These calculated values have been blurred a little, so none is exact

Formula & Space group & System & Theory & Remark & Result \\
\hline
monoclinic ZrO2 & P21/c, No. 14 & H_i–F_i complex & approximate HSE06 hybrid DFT & F_i–H_i can rearrange into a lower defect & (+/0) level relative to the valence band maximum 0.71 eV \\
HfZrO4 & Pc & F on O's site next to Ta on Hf's site, an ordered alloy & approximate HSE06 hybrid DFT & F_O–Ta_Hf(-6) may not be converged; some electrons of F_O–Ta_Hf(-6) may be the host's own & (2−/6−) level relative to the valence band maximum 5.71 eV \\
ferroelectric orthorhombic HfO2 & - & H_i–V_Hf complex & approximate HSE06 hybrid DFT & - & (−/3−) level relative to the valence band maximum 2.11 eV \\